# Output of a DFT surrogate for known or invented materials (not calculations)

Within ML-r²SCAN+D3, non-crystalline Ga0.2As0.46Te0.34 (remark: a learned potential made the glass) is found to have a ΔE_form of -0.07 eV/atom.
Within ML-r2SCAN, trigonal InSn4(10-12) in P3121 is found to have an E_surf of 0.39 J/m^2.
Within ML-r²SCAN+rVV10, amorphous In44Zn26Ga21Se9 oxide (remark: a learned potential made the glass) is found to have a dens. of 6.05 g/cm^3.
non-crystalline Ga0.06Ge0.2As0.45Sb0.06Te0.23 was studied in an ML model of a learned potential, where its dens. equals 5.13 g/cm^3.
The (001) surface of Sc4Nb3O11 in Cmce was studied in ML-r2SCAN, where its work function φ equals 3.28 eV.
Within ML-HSE06 + spin-orbit coupling, the AlAs0.6875Sb0.3125–In0.5Ga0.5As heterointerface, (001) orientation, at the in-plane lattice constant of GaAs (remark: this method failed a lab check) is found to have a VBO (AlAs0.6875Sb0.3125 − In0.5Ga0.5As) of -0.13 eV.
tetragonal TmCo4B4 in P42/nmc was studied in ML-r2SCAN, where its shear modulus of elasticity equals 123 GPa.
monoclinic Ti16W7C20 in C2/m was studied in ML-LDA, where its B_0 equals 292 GPa.
Within ML-r²SCAN+rVV10, CaPdAl3 in I-4m2 is found to have a shear modulus of elasticity of 35.4 GPa.
the Hg0.5625Zn0.4375S–Hg0.5625Zn0.4375S0.9375Te0.0625 heterointerface, (001) orientation, at the in-plane lattice constant of GaAs was studied in ML-HSE06 + spin-orbit coupling (remark: this method failed a lab check), where its VBO (Hg0.5625Zn0.4375S − Hg0.5625Zn0.4375S0.9375Te0.0625) equals -0.19 eV.
Within ML-r2SCAN, tetragonal Ni4AgZn4Al in P4/m is found to have a B_0 of 155 GPa.
Within ML-r2SCAN, hexagonal MnFe2In3 in P63cm is found to have a B_0 of 85 GPa.
Within ML-r2SCAN, orthorhombic MnCoSi(001) in Pnma is found to have a work function φ of 4.19 eV.
Within ML-r2SCAN, tetragonal Mg2SnS4 in I-42m is found to have a r2SCAN electronic dielectric constant of 4.32.
amorphous Si0.6La0.4O1.8 on monolayer MoS2 was studied in ML-r²SCAN with hybrid band edges (remark: a learned potential made the glass; this method failed a lab check), where its conduction band offset (barrier for electrons) equals 3.26 eV.
A dilute Rh solute in Mn in P4132 was studied in ML-r2SCAN, where its impurity solution energy relative to its pure element equals -0.98 eV.